1. KBaBV<sub>2</sub>O<sub>8</sub> (space group Cc): ML-HSE06 hybrid DFT estimated bandgap 4.86 eV
2. Be4Ni48B9Sb3 (space group Pm): ML-HSE06 hybrid DFT estimated bandgap 0.00 eV
3. NbIn<sub>2</sub> (space group Fddd), (0 1 1) face: ML-RPBE RPBE ΔE<sub>ads</sub>(*H) -0.32 eV
4. SrPb (space group Cmcm): ML-PBEsol + SOC resistivity ρ at 300 K 54 μΩ·cm
5. Rb<sub>6</sub>NdTl<sub>3</sub>In<sub>2</sub>O<sub>12</sub> (space group P2<sub>1</sub>/c), (0 0 1) face: ML-r²SCAN+U+rVV10 (remark: 4f levels left out) IP 3.39 eV
6. amorphous Ge51Sb26Se23: ML-r²SCAN+rVV10 (remark: a learned potential made the glass) energy of formation ΔE<sub>f</sub> 0.04 eV atom⁻¹
7. Ag2Cu13 (space group P-3m1): ML-r2SCAN meta-GGA shear elastic modulus 47.0 GPa
8. RuV on amorphous ZrO2: ML-r2SCAN meta-GGA (remark: a learned potential made the glass; this method failed a lab check) effective work function 4.14 eV
9. amorphous 48Ta<sub>2</sub>O<sub>5</sub>·30Al<sub>2</sub>O<sub>3</sub>·22B<sub>2</sub>O<sub>3</sub>: ML-r²SCAN with HSE06's shift (remark: a learned potential made the glass; this method failed a lab check) estimated E<sub>g</sub> (Tauc) 4.91 eV
10. CuAlSeS (space group I212121), (011) surface, from the bulk band edges: ML-r2SCAN meta-GGA IP 5.41 eV
11. In<sub>2</sub>AlP<sub>3</sub> (space group Cmc2<sub>1</sub>): ML-r2SCAN meta-GGA formation enthalpy -0.49 eV atom⁻¹
12. Si(SO4)2 (space group C2/c): ML-r²SCAN+rVV10 bulk modulus K 20.2 GPa
13. cubic PbS(110) covered by tetragonal CdSnP<sub>2</sub>(110): ML-r²SCAN+rVV10 with HSE06 band edges valence band offset of CdSnP<sub>2</sub> with respect to PbS -0.25 eV
14. amorphous 64.4SrO·14.9Ta<sub>2</sub>O<sub>5</sub>·20.7ZrO<sub>2</sub>: ML-r²SCAN+rVV10 (remark: a learned potential made the glass) E 71 GPa
15. RbAl<sub>2</sub>F<sub>7</sub> (space group Cmmm), pair of Rb_Al and Al_Rb antisite defects, charge: 0: ML-r2SCAN meta-GGA total energy change on exchanging the positions of two nearby atoms 6.21 eV
16. ordered ZnGeAs<sub>0.5</sub>P<sub>1.5</sub> (space group C2), chromium at the germanium position (Cr<sub>Ge</sub>): ML-r²SCAN with HSE06 band edges (remark: further charges may be stable) acceptor level (0/1-) above E<sub>v</sub> 0.89 eV
17. solid solution of silicon in nickel at a temperature of 600 K: ML-r2SCAN meta-GGA free energy of grain boundary segregation -0.40 eV
18. TiC(100)/1L TiS<sub>3</sub> contact: ML-r²SCAN+rVV10 with HSE06 band edges (remark: this method failed a lab check) n-type Schottky barrier height 0.24 eV
19. ordered Sn<sub>2.5</sub>Ge<sub>0.5</sub>O<sub>2</sub> (space group R-3m): ML-r²SCAN+rVV10 formation enthalpy -1.01 eV atom⁻¹
20. KO<sub>2</sub> (space group Pnnm), at T = 300 K: ML-r2SCAN meta-GGA lattice thermal conductivity κ<sub>l</sub> in the absence of isotopic disorder 1.67 W/m·K
21. amorphous P2O3 on monolayer WSe2: ML-r²SCAN with hybrid band edges (remark: a learned potential made the glass; this method failed a lab check) ΔE<sub>c</sub> (P<sub>2</sub>O<sub>3</sub> relative to WSe<sub>2</sub>) 2.13 eV
22. cubic Gd<sub>2</sub>Ti<sub>2</sub>O<sub>7</sub>(100) on top of SnSe(100) [Pnma]: ML-r²SCAN+rVV10 (remark: this method failed a lab check) work of separation (WoS) 0.61 J/m2
23. La<sub>2</sub>SrNi<sub>2</sub> (space group P4/mbm), (3 1 0) face: ML-r2SCAN meta-GGA E<sub>vac</sub> − E<sub>F</sub> 2.61 eV
24. Os(0001)/1L phosphorene contact: ML-r²SCAN+rVV10 work per unit area to rigidly separate the interface 3.72 J/m2
25. Al0.75Ga0.25As/Si0.03125Ge0.96875 on GaAs(110): ML-HSE06 + SOC (remark: this method failed a lab check) valence band offset of Al<sub>0.75</sub>Ga<sub>0.25</sub>As with respect to Si<sub>0.03125</sub>Ge<sub>0.96875</sub> -1.08 eV
26. Ti(0001)/1L HfS<sub>2</sub> contact: ML-r²SCAN+rVV10 with HSE06 band edges (remark: this method failed a lab check) n-type Schottky barrier height 0.56 eV
27. KGdPdO3 (space group C2/m), neutral K vacancy, K-rich: ML-r2SCAN meta-GGA formation enthalpy 3.37 eV
28. Co2RhAs (space group Fm-3m): ML-r2SCAN meta-GGA average linear thermal expansion coefficient at 300 K 13.0 ×10⁻⁶ K⁻¹
29. InGaP (25% In)/InGaAs (31.25% In) heterojunction, coherently strained to (001)-oriented AlAs: ML-HSE06 + SOC (remark: this method failed a lab check) conduction band offset of In<sub>0.3125</sub>Ga<sub>0.6875</sub>As with respect to In<sub>0.25</sub>Ga<sub>0.75</sub>P -0.55 eV
30. a-Ge<sub>26</sub>As<sub>36</sub>Se<sub>38</sub>: ML-r²SCAN with HSE06's shift (remark: a learned potential made the glass; this method failed a lab check) estimated E<sub>g</sub> (Tauc) 1.10 eV
31. KTaO<sub>3</sub>/SrZr<sub>0.5</sub>Sn<sub>0.5</sub>O<sub>3</sub> heterojunction, coherently strained to (001)-oriented NdScO<sub>3</sub>: an ML model of a dielectric-dependent hybrid + SOC (remark: this method failed a lab check) conduction band offset of SrZr<sub>0.5</sub>Sn<sub>0.5</sub>O<sub>3</sub> with respect to KTaO<sub>3</sub> 2.60 eV
32. Na<sub>3</sub>Y<sub>2</sub>ErS<sub>6</sub> (space group R-3m), (11-20) face: ML-r2SCAN meta-GGA γ<sub>surf</sub> 0.75 J/m2